Cu(111) on CdF2(110) (fluorite structure) | ML-r2SCAN+rVV10 with HSE06 band edges | ΦBn 0.92 eV
GaN(000-1) covered by HfRh | ML-r2SCAN with HSE06 band edges (remark: this method failed a lab check) | ΦBn 0.75 eV
LaAl0.5Sc0.5O3–KNbO3 heterointerface (substrate: BaHf0.25Ti0.75O3(001)) | an ML model of a dielectric-dependent hybrid+SOC (remark: this method failed a lab check) | band offset VBM(first layer) − VBM(second layer) -0.21 eV
BaSi7P10 [P1, No. 1], K_Ba, at the allowed chemical potentials that minimize its formation energy | ML-r2SCAN with HSE06 band edges (remark: further charges may be stable) | defect formation energy at mid-gap 0.52 eV